ML-r2SCAN+U and HSE06 gives LiH4F5 in I4/m, #87 an optical permittivity ε_opt of 1.86.
ML-r2SCAN predicts that the point defect Vac_{O}⁰ in jervisite (NaScSi2O6) (O-rich chemical potentials) has an energy of formation of 6.07 eV.
ML-r2SCAN+rVV10 gives TlPb8O4Br9 in P4/n, #85 a hole mass of 3.6 m_e.
ML-r2SCAN with HSE06's shift predicts that melt-quenched amorphous Si0.57B0.31Ca0.12Ox (remark: a learned potential made the glass; this method failed a lab check) has a predicted Tauc optical gap of 7.25 eV.
ML-r2SCAN gives Rb3Cu4F12 in Im-3m a formation energy from the elements of -2.25 eV/atom.
ML-HSE06 gives the (101) surface of NiTe7Se8O32 in P1 (from the bulk band edges) an IP of 7.12 eV.
ML-DD-r2SCANH with spin-orbit coupling gives CuPtSbS3 in P212121, #19 a predicted bandgap energy of 1.01 eV.
an ML model of a learned potential gives melt-quenched amorphous silicon aluminum yttrium oxynitride (Si0.61Al0.35Y0.04O0.902N0.602) a mass density (ρ) of 2.90 g/cc.